Fm-3m Ar(110) on F-43m BP(110) by ML-r²SCAN+rVV10 (remark: this method failed a lab check) => interfacial work of separation 0.12 J/m2
ScRh3(111) deposited on HfS2(0001) by ML-r²SCAN+rVV10 (remark: this method failed a lab check) => interfacial work of separation 1.59 J/m2
YZn(100) deposited on TaIrTe4(001) by ML-r²SCAN+rVV10 (remark: this method failed a lab check) => interfacial work of separation 1.72 J/m2
BaO(100) deposited on CuGaS2(110) by ML-r²SCAN+rVV10 (remark: this method failed a lab check) => interfacial work of separation 0.76 J/m2
K2S3(110) deposited on CaS(100) by ML-r²SCAN+rVV10 (remark: this method failed a lab check) => interfacial work of separation 0.34 J/m2
Fm-3m Al(110) on Pm-3n Mo3Ge(100) by ML-r²SCAN+rVV10 (remark: this method failed a lab check) => interfacial work of separation 3.63 J/m2
PrAlO3(11-20) deposited on Sb2Te(0001) by ML-r²SCAN+rVV10 (remark: this method failed a lab check) => interfacial work of separation 0.40 J/m2
BaPd(010) deposited on Bi2Se3(0001) by ML-r²SCAN+rVV10 (remark: this method failed a lab check) => interfacial work of separation 1.02 J/m2
Ir3Si(001) deposited on rhombohedral InSe(0001) by ML-r²SCAN+rVV10 (remark: this method failed a lab check) => interfacial work of separation 1.25 J/m2
Nb2Se(100) deposited on ZrSe3(001) by ML-r²SCAN+rVV10 (remark: this method failed a lab check) => interfacial work of separation 1.10 J/m2
RbTbS2(10-14) deposited on GdTaO4(001) by ML-r²SCAN+rVV10 (remark: this method failed a lab check) => interfacial work of separation 0.83 J/m2
Sc2C(0001) deposited on AlInP2(001) [zincblende (100)] by ML-r²SCAN+rVV10 (remark: this method failed a lab check) => interfacial work of separation 2.42 J/m2